| Compound | Space group | Case | Theory | Remark | (0/−) charge transition level above the VBM [eV] |
|---|---|---|---|---|---|
| copper zinc germanium sulfide (Cu2ZnGeS4) | I-42m | B-for-Ge substitution | ML-r²SCAN with HSE06 band edges | further charges may be stable | 0.08 |
| PrOF | R-3m | Mg on Pr's site | ML-DD-RSH-CAM | further charges may be stable; 4f levels left out | 2.29 |
| AlZnAsTe | R3m | As antisite on the Te site | ML-r²SCAN+rVV10 with HSE06 band edges | further charges may be stable | 0.10 |
| NaCaSiO4H | P21 | As-for-Si substitution | ML-r²SCAN with HSE06 band edges | further charges may be stable | 3.84 |
| ZnMg2Sb2 | P3m1 | Zn antisite on the Sb site | ML-HSE06 | further charges may be stable | 0.27 |
| magnesium silicon phosphide (MgSiP2) | I-42d | P vacancy | ML-DD-RSH-CAM | further charges may be stable | 1.63 |
| K4Ti3S14 | C2/c | Ti vacancy | ML-DD-RSH-CAM | further charges may be stable | 1.42 |
| Li2WO4 | P-1 | Fe on Li's site | ML-r²SCAN with HSE06 band edges | further charges may be stable | 5.51 |
| MgBaSe2 | Pmc21 | Mg antisite on the Ba site | ML-r²SCAN+rVV10 with HSE06 band edges | further charges may be stable | 2.77 |
| K2GeSe3 | P-1 | Al-for-Ge substitution | ML-r²SCAN+rVV10 with HSE06 band edges | further charges may be stable | 1.11 |
| germanium carbide (GeC) | F-43m | Al-for-Ge substitution | ML-r²SCAN with HSE06 band edges | further charges may be stable | 0.14 |
| C8H12N12 | P21/c | N self-interstitial | ML-HSE06 | further charges may be stable | 2.71 |
| magnesium pyrophosphate (Mg2P2O7) | C2/m | Ni-for-Mg substitution | ML-r²SCAN with HSE06 band edges | further charges may be stable | 5.43 |
| Mg3Cs4F10 | Cmce | F vacancy | ML-HSE06 | further charges may be stable | 8.18 |
| MgAg2SiTe4 | I-42m | P-for-Si substitution | ML-r²SCAN+rVV10 with HSE06 band edges | further charges may be stable | 1.01 |
| dicalcium plumbide (Ca2Pb) | Pnma | H interstitial | ML-HSE06 | further charges may be stable | 0.00 |